- Hf$_{0.8}$Ta$_{0.2}$O$_{2.1}$/GaN heterojunction: ML-r2SCAN with hybrid band edges (remark: a learned potential made the glass; this method failed a lab check) electron barrier height 1.7 eV